Neural-network predictions (not calculations).

[ML-HSE06] MnAl₂SiN₄ (Pmn2₁, orthorhombic): estimated band gap = 4.36 eV
[ML-r2SCAN] WPd2Au (P4/mmm): energy of formation = -0.03 eV/atom
[ML-r2SCAN+D3] amorphous Ge44Y7Te36Se13 (remark: a learned potential made the glass): formation energy = -0.12 eV/atom
[ML-r2SCAN] Hf₂Ga/H-terminated diamond(001) interface: interface energy = 1.92 J/m²
[ML-r2SCAN] Ni₃Ge/6H-SiC(0001̄) interface: interface energy = 1.25 J/m²
[ML-r2SCAN with hybrid band edges] amorphous Si₀.₆P₀.₄O₂.₂ gate dielectric on SiGe (remark: a learned potential made the glass; this method failed a lab check): electron barrier = 3.77 eV
[ML-r2SCAN+rVV10] Tl₆Cd₂Br₃Cl₇ (Cm, monoclinic), (110) facet: ionization energy = 6.25 eV
[ML-r2SCAN+D3] a-GeSiAsTeSe (atomic ratio Ge:Si:As:Te:Se = 14:21:36:24:5) (remark: a learned potential made the glass): formation energy = 0.04 eV/atom